# Predictions of a model fitted to DFT for possibly hypothetical materials

We ran ML-r²SCAN+rVV10 with HSE06 band edges on Co2Si(001) (Pnma)/BaSnO3(100) (Pm-3m) (remark: this method failed a lab check) and found that its n-type barrier height is -0.32 eV.

When a Ti3TaMn(110) slab (Cmmm) is calculated with ML-r²SCAN, the surface energy σ is 2.20 J/m².

We ran ML-r²SCAN on B and Ni on each other's sites in BiNi2B2C (I4/mmm) (charge: 0) and found that its close anti-site pair energy is 2.78 eV.

We ran ML-r²SCAN on Ti0.59Si0.29Mg0.12OxNy glass (N/(N+O) = 0.39) (remark: a learned potential made the glass) and found that its ΔE_f is -2.16 eV atom⁻¹.

We ran ML-r²SCAN+rVV10 with HSE06 band edges on CuPd(110) in contact with SnO2(101) and found that its n-type barrier height is 0.17 eV.

When MgNiRhSi5 (Imm2) is calculated with ML-r²SCAN, the enthalpy of formation is -0.29 eV atom⁻¹.

When Y3PtCd3Ge2 (P-62m) is calculated with ML-r²SCAN, the intraband plasma frequency is 2.64 eV.

We ran ML-HSE on CsRb(IO3)2 (Pm) and found that its estimated band gap is 4.31 eV.

When amorphous Si55La39Sc6 oxynitride with 22% N is calculated with ML-r²SCAN (remark: a learned potential made the glass), the ΔE_f is -2.88 eV atom⁻¹.

When the (102) surface of Na2MnGeS4 (I-4) is calculated with ML-r²SCAN, the ionization potential (IP) is 5.14 eV.

When In4Te2SeO4 (Ima2) is calculated with ML-r²SCAN, the electronic dielectric permittivity ε_el (r2SCAN meta-GGA) is 8.4.

When 1L InSe in contact with Bi(0001) is calculated with ML-r²SCAN+rVV10, the work of separation without relaxation is 0.25 J/m².